At the ML-r2SCAN+rVV10 with HSE06 band edges level, As_Se in Se2 Te1 (P1) (remark: further charges may be stable) shows a transition level above valence band (+1/0) of 0.22 eV.
At the ML-HSE06 with spin-orbit coupling where it matters, over all directions level, Ag1 Ga1 Te4 Zn2 (Cm) shows a mean electron mass of 0.123 m_e.
According to ML-r2SCAN on a learned potential's paths, O migration by the vacancy mechanism in ScGeNbO6 (P-1) (charge: -2, path: the easiest) has a migration barrier of 1.04 eV.
At the ML-r2SCAN+U level, the (010) surface of K2ZnSiO4 (Pmn21) shows an ionization energy of 3.78 eV.
According to ML-r2SCAN+rVV10 with HSE06 band edges, V_Mn in Ba3 Cu13 Mn1 P31 (P-1) (in the growth regime where the defect forms most readily) (remark: further charges may be stable) has a formation energy with Fermi level in mid gap of 1.04 eV.
According to ML-HSE06, O6 Te1 Tl1 V1 (P312) has an estimated band gap of 1.73 eV.
At the ML-r²SCAN level, a neutral Cs vacancy in CsY6Bi2HO13 (C2/c) (Cs-rich) shows a defect formation energy of 3.60 eV.
According to ML-r²SCAN, Ca1 O4 Sb2 (C2/m) has a hole mass of 1.61 m_e.
According to ML-r²SCAN, Nb1 Ni2 Zn2 (Cmmm) has an estimated band gap of 0.00 eV.
According to ML-r²SCAN, the (101) surface plane of F5 O1 P1 Si1 (P21/m) has a surface energy of 0.04 J/m2.
According to ML-r²SCAN, amorphous Ga80B12Ta8 (remark: a learned potential made the glass) has a formation energy of 0.11 eV/atom.
According to ML-r²SCAN, Ca1 Co4 Hf3 P4 Te3 (R3m) has a shear modulus of 50 GPa.
At the ML-r2SCAN+rVV10 level, a NiAl (110) coating on Li2SiO3 (100) (remark: this method failed a lab check) shows a work of separation of 0.50 J/m².
At the ML-r²SCAN level, cobalt dissolved at low concentration in β-W shows a heat of solution from its element of 0.76 eV.
According to ML-r²SCAN, Ce3 Na9 S18 Sb4 Y2 (P3m1) has an energy of formation of -1.51 eV/atom.
At the ML-r²SCAN level, Nb3S (Pm-3n) (remark: without LO-TO splitting) shows a top optical phonon of 329 cm-1.
According to ML-r2SCAN+rVV10, Te-Al-Ti-O glass (cation ratio Te:Al:Ti = 59:33:8) (remark: a learned potential made the glass) has a Young's modulus of 59 GPa.
At the ML-r2SCAN+rVV10 level, neutral V_S in Cr1 Hf1 O1 S2 Te1 (P21/m) (sulfur chemical potential at its upper limit) shows a defect formation energy of 1.65 eV.
According to ML-HSE06 + spin-orbit coupling, the interface of ZnxCd1−xSe (x = 0.5625) with CdS1−xTex (x = 0.125), pseudomorphic on Ge(110) (remark: this method failed a lab check) has an electron barrier from the first layer into the second of -0.30 eV.
According to ML-r²SCAN, the (131) surface plane of Fe8 Rh8 Sc1 Sn1 (C2/m) has a work function of 4.51 eV.
At the ML-r²SCAN level, a-SiO2/a-HfO2 (oxide layer: 50% B + 50% Sn) (remark: a learned potential made the glass; this method failed a lab check; the HfO2 is largely crystalline) shows a threshold shift of -0.084 V.
According to ML-r²SCAN, La4CoIr (Cmmm) has an estimated band gap of 0.00 eV.
At the ML-r2SCAN+rVV10 level, Pbcm PbO (100) grown on R-3m Ba3As2O8 (0001) (remark: this method failed a lab check) shows a work of separation of 0.32 J/m².
According to ML-r2SCAN+rVV10 with HSE06 band edges, H_i in Ag1 Sc1 Te2 (R3m) (in the growth regime where the defect forms most readily) (remark: further charges may be stable) has a formation energy with Fermi level in mid gap of 1.53 eV.
According to ML-r2SCAN+rVV10, aluminum-selenium glass (12 at.% Al and 88 at.% Se) (remark: a learned potential made the glass) has a density of 4.08 g/cm³.
At the ML-PBEsol level, Be4 Ge3 Lu1 Si1 Ti3 (P-6m2) shows a phonon-limited resistivity at 300 K of 18.7 μΩ cm.
At the ML-r2SCAN+rVV10 with HSE06 band edges level, Im-3m Nb(111) on Fm-3m MgO(100), fit 2 (remark: this method failed a lab check) shows an electron barrier of 2.33 eV.
At the ML-r2SCAN+rVV10 level, P6/mmm TaB2(10-11) on I4/mmm TiAl3(101) (remark: this method failed a lab check) shows a work of separation of 3.24 J/m².
At the ML-r²SCAN level, tin-germanium-silicon glass (12 at.% Sn, 58 at.% Ge and 30 at.% Si) (remark: a learned potential made the glass) shows a static dielectric constant of 23.0.
At the ML-r²SCAN level, HfGa2 on GaN(0001) shows an interface energy of 0.66 J/m².
According to ML-LDA, neutral V_N in ordered Hf0.75Ti0.25N (I4/mmm) (nitrogen chemical potential at its upper limit) has a defect formation energy of 3.31 eV.
At the ML-HSE06 level, N2 Ru1 Zn1 (I-42d) shows an estimated band gap of 0.00 eV.